Estimated by a model fitted to DFT

| compound | theory | W_sep [J m-2] |
|---|---|---|
| P-6m2 NbN(10-10) on P-3m1 PtSe2(0001) | ML-predicted r²SCAN+rVV10 | 0.38 |
| LaMg (111) [Pm-3m] on MnPd (001) [P4/mmm] | ML-predicted r²SCAN+rVV10 | 2.58 |
| PbClF (001) [P4/nmm] on GaAs (110) [F-43m] | ML-predicted r²SCAN+rVV10 | 0.23 |
| Er (10-10) [P63/mmc] on Ca (110) [Fm-3m] | ML-predicted r²SCAN+rVV10 | 1.45 |